Learned estimates of DFT results for known or invented materials (not first-principles results):

When CrAl<sub>2</sub>(112) (I4<sub>1</sub>/amd, tetragonal) is calculated with ML-r2SCAN meta-GGA, the work function is 4.33 eV.

We ran ML-r²SCAN+rVV10 on a-LaTaZrO<sub>x</sub> (La:Ta:Zr = 54:26:20) (remark: a learned potential made the glass) and found that its formation energy is -3.59 eV/atom.

We ran ML-HSE06 + spin-orbit coupling on Cd0.875Mg0.125S/In0.0625Al0.4375Ga0.5As0.375P0.625 on InP(110) (remark: this method failed a lab check) and found that its hole barrier from the first layer into the second is -1.31 eV.

When Al on Cr's site in NaCr5Se8 (C2/m) (in the growth that favours it most) is calculated with ML-r²SCAN with HSE06 band edges (remark: further charges may be stable), the formation energy with Fermi level in mid gap is 0.31 eV.

When Ca<sub>2</sub>LaTaS<sub>6</sub> (I-4c2, tetragonal) (temp. 300 K) is calculated with ML-r2SCAN meta-GGA, the isotopically pure lattice thermal conductivity is 0.99 W/(m K).

When AgSnF<sub>5</sub>·H<sub>2</sub>O (Pc, monoclinic) is calculated with ML-HSE06 hybrid DFT, the estimated band gap is 3.92 eV.

When ScTi2CuAs3 (P4/m) is calculated with ML-r2SCAN meta-GGA, the plasma frequency is 2.43 eV.

We ran an ML model of the study of a defect (r²SCAN+rVV10, against HSE06's band edges, with one trapped carrier's self-interaction removed) on Zn on As's site in Tb5As3S3 (P21) (remark: further charges may be stable) and found that its defect's formation energy in mid-gap, under the growth that favours it is 1.29 eV.